Estimates from a network trained on simulations for known or invented materials.

orthorhombic RbFePO$_{4}$·6H$_{2}$O [Imm2, #44] was studied in ML-r²SCAN+U, where its average electron effective mass equals 0.5 m0.

Within ML-r2SCAN, Ca2ZrRh3 [Cmmm] is found to have a bulk modulus B$_{0}$ of 101 GPa.

Within ML-r2SCAN, tetragonal Ba$_{2}$PdPt$_{3}$Zn$_{4}$ [P$\bar{4}$m2, #115] is found to have a rigidity modulus of 23 GPa.

Within ML-DD-r²SCANH with spin-orbit coupling, orthorhombic Tm$_{3}$InS$_{6}$ [Pnnm, #58] (remark: 4f levels left out) is found to have a predicted energy band gap of 2.2 eV.

hexagonal Ti$_{5}$ZnSi$_{3}$ [P6$_{3}$/mcm, #193] was studied in ML-r2SCAN, where its rigidity modulus equals 100 GPa.

Bi$_{3}$Nb on a-ZrO$_{2}$ was studied in ML-r2SCAN (remark: a learned potential made the glass), where its work of adhesion W$_{ad}$ for rigid separation equals 0.2 J/m².

Within ML-r2SCAN, NdAg₃Te₃ [R3̄, No. 148] is found to have a rigidity modulus of 16 GPa.

Within ML-r2SCAN, SrCa2Pd8Ir [R-3m] is found to have a rigidity modulus of 43 GPa.